Learned estimates of DFT results.

Zr3AlPt2In3 (P-62m), (21-30) surface by ML-r²SCAN => work function 4.06 eV
Zn2BiIrO6 (Fm-3m), (111) surface by ML-r²SCAN => work function 4.52 eV